Estimates, from a fitted model

# ML-estimated volume per atom [Å³ per atom]; ML-estimated bulk modulus [GPa]; ML-estimated thermal conductivity k [W/(m K)]
InAs₀.₉₁P₀.₀₉ 27.6, 60, 10.9
RbPr₂TaO₆ 15.79, 100, 1.47
Ba₆Na₂Cr₂Ir₂O₁₇ 14.86, 80, 1.43
TlCr₃C 12.73, 170, 6.7
P₀.₇₅O₀.₂₅ 18.81, 25, 8.5
SrFeSiN₃ 13.12, 130, 6.0
RbCH₃N₂O 12.17, 15, 1.10
Li₂NaW₂P₃O₁₄ 12.34, 60, 2.66